Values estimated by a neural network for known or invented materials.

[ML-r²SCAN+rVV10] Na6Sr2Be4Zn3Sb7As in P-1: mean electron effective mass = 0.49 m_e
[ML-HSE06 with spin-orbit coupling where it matters, over all directions] Nb2Te4O13 in P-1: mean electron effective mass = 2.07 m_e